Surrogate-model predictions

[ML-estimated r²SCAN+rVV10] VN (100) deposited on Zn (0001): work of interfacial separation = 1.11 J/m^2
[ML-estimated r²SCAN+rVV10] LiGa (110) deposited on VNi3 (101): work of interfacial separation = 3.25 J/m^2
[ML-estimated r²SCAN+rVV10] Fddd BaAu2P4(011) on Pnma Ca3SiO(110): work of interfacial separation = 1.68 J/m^2
[ML-estimated r²SCAN+rVV10] I-4 Zr3Te(100) on Fm-3m Al(100): work of interfacial separation = 2.65 J/m^2
[ML-estimated r²SCAN+rVV10] Fm-3m CoSi2(110) on Pm-3m ScPt(110): work of interfacial separation = 2.96 J/m^2
[ML-estimated r²SCAN+rVV10] PtGe2 (101) deposited on BiOI (001) (remark: this method failed a lab check: work of separation): work of interfacial separation = 0.38 J/m^2
[ML-estimated r²SCAN+rVV10] PtAl (100) deposited on HfO2 (001) [Pbca] (remark: this method failed a lab check: work of separation): work of interfacial separation = 1.65 J/m^2
[ML-estimated r²SCAN+rVV10] I4/mcm CoSn2(110) on P-3m1 Ta2C(0001): work of interfacial separation = 3.72 J/m^2
[ML-estimated r²SCAN+rVV10] TbAs (100) deposited on Au (111): work of interfacial separation = 1.56 J/m^2
[ML-estimated r²SCAN+rVV10] CuPN2 (101) deposited on GeS (100): work of interfacial separation = 1.18 J/m^2
[ML-estimated r²SCAN+rVV10] KSmS2 (0001) deposited on Ba2OTe (001): work of interfacial separation = 0.24 J/m^2
[ML-estimated r²SCAN+rVV10] Bi2Ir2O7 (100) deposited on YIr2 (100): work of interfacial separation = 4.39 J/m^2
[ML-estimated r²SCAN+rVV10] I4/mmm In(110) on R-3c Ni3C(01-12): work of interfacial separation = 3.07 J/m^2
[ML-estimated r²SCAN+rVV10] Ca (111)/β-YF3-structured YF3 (001) interface (remark: this method failed a lab check: a work of adhesion's change between two substrates): work of separation (WoS) = 1 J/m^2
[ML-estimated r²SCAN+rVV10] YGe (111) deposited on SrZn2P2 (0001) (remark: this method failed a lab check: work of separation): work of interfacial separation = 1.38 J/m^2
[ML-estimated r²SCAN+rVV10] Pmmn TaNi3(100) on Fm-3m Au(111): work of interfacial separation = 3.48 J/m^2